Estimates, from a fitted model

# ML-estimated effective mass of electrons [m₀]; ML-estimated indentation hardness [gigapascals]
PbTi(OH)4·H2O 1.79 1.79
Cs3Rb2Sb2I2Cl9 0.66 0.59
Ba2MgIn2Hg2S8 0.290 1.96
Cd1.15In1.7Sn0.03Ti0.12O4 0.233 6.4
Ca3.21Lu0.79Bi3 0.450 1.93
MgCuSn3As4 0.137 2.89
Ca2.6Tb1.4Bi3 0.425 1.91
Cs0.96Rb0.04Li2Sb 0.345 1.46
Cd6Cr2Hg3S12 0.270 1.79
Rb4Zn2PbBr12 0.77 0.68
Ca2AlInS5 0.378 3.12
MgSnAs2 (I-42d) 0.081 3.66
Rb2Pb2Ge2O7 0.59 2.95
NaIn5GeSe2S8 0.241 2.37